Surrogate-model predictions

GaP, Hf_Ga with a neighbouring V_Ga, q = -2, zinc-blende
functional: ML-predicted r2SCAN
migration enthalpy: 2.21 eV

diamond, +1 state of Fe_C + V_C complex
functional: ML-r2SCAN
migration barrier: 8.22 eV